Neural-network predictions for materials that may not exist (not first-principles results).

ML-r2SCAN run on Ca3N2 (calcium nitride) (R32, No. 155) (remark: without LO-TO splitting) finished: ω_max(Γ) = 458 cm⁻¹
ML-r²SCAN+rVV10 run on NdS2 (neodymium disulfide) (P21/c, No. 14) (remark: without LO-TO splitting) finished: ω_max(Γ) = 401 cm⁻¹
ML-r²SCAN+rVV10 run on In4HgSe3 (P2/c, No. 13) (remark: without LO-TO splitting) finished: ω_max(Γ) = 153 cm⁻¹
ML-r²SCAN+rVV10 run on YKS2 (R-3m, No. 166) (remark: without LO-TO splitting) finished: ω_max(Γ) = 286 cm⁻¹
ML-r2SCAN run on V2Nb5P3O25 (P21, No. 4) (remark: without LO-TO splitting) finished: ω_max(Γ) = 1193 cm⁻¹
ML-HSEsol run on TlNa3Cl4 (P3m1, No. 156) (remark: without LO-TO splitting) finished: ω_max(Γ) = 244 cm⁻¹
ML-r²SCAN+U run on Cs3Mo2O8 (C2/c) (remark: without LO-TO splitting) finished: ω_max(Γ) = 936 cm⁻¹
ML-r2SCAN run on SnScBa (I4/mmm, No. 139) (remark: without LO-TO splitting) finished: ω_max(Γ) = 203 cm⁻¹
ML-r²SCAN+rVV10 run on Rh3PtTe8 (C2/m, No. 12) (remark: without LO-TO splitting) finished: ω_max(Γ) = 205 cm⁻¹
ML-r2SCAN run on MgZrSc2O6 (R-3, No. 148) (remark: without LO-TO splitting) finished: ω_max(Γ) = 672 cm⁻¹
ML-r2SCAN run on GaPOS3 (P1, No. 1) (remark: without LO-TO splitting) finished: ω_max(Γ) = 951 cm⁻¹
ML-r2SCAN run on AlGa2ScO6 (R3, No. 146) (remark: without LO-TO splitting) finished: ω_max(Γ) = 707 cm⁻¹
ML-PBE0 run on EuAlB2O6 (R-3, No. 148) (remark: without LO-TO splitting) finished: ω_max(Γ) = 1286 cm⁻¹
ML-r²SCAN+rVV10 run on CsLiSe (P4/nmm) (remark: without LO-TO splitting) finished: ω_max(Γ) = 342 cm⁻¹
ML-r2SCAN run on RhLi2NaH6 (Cmcm, No. 63) (remark: without LO-TO splitting) finished: ω_max(Γ) = 2088 cm⁻¹
ML-r2SCAN run on NiMg2YLa6O18 (P-1, No. 2) (remark: without LO-TO splitting) finished: ω_max(Γ) = 785 cm⁻¹